| formula | space group | case | theory | remark | result |
|---|---|---|---|---|---|
| (0 0 1)-oriented tetragonal La<sub>4</sub>BaO<sub>4</sub>TeSe<sub>2</sub> surface | I-4m2 | - | ML-r²SCAN | - | E<sub>vac</sub> − E<sub>VBM</sub> 5.7 eV |
| amorphous 69.1SiO<sub>2</sub>–23.5Sc<sub>2</sub>O<sub>3</sub>–7.4MgO (mol%) | - | - | ML-r²SCAN | a learned potential made the glass | energy of formation per atom -3.2 eV/atom |
| BaTiF6 | Fm-3m | (100) surface | ML-r²SCAN | - | E<sub>vac</sub> − E<sub>VBM</sub> 9.4 eV |
| (0 0 1)-oriented orthorhombic Sr<sub>2</sub>In<sub>2</sub>O<sub>5</sub> surface | Cmce | - | ML-r²SCAN | - | E<sub>vac</sub> − E<sub>VBM</sub> 5.3 eV |